Machine-learning estimates, not calculations

Calculations on Ni incorporated on the Ga sublattice complexed with Na incorporated on the Ga sublattice in α-GaN with surrogate HSE06 (remark: shallow levels aren't counted) yield a transition level ε(0/1-) measured from the VBM of 0.81 eV.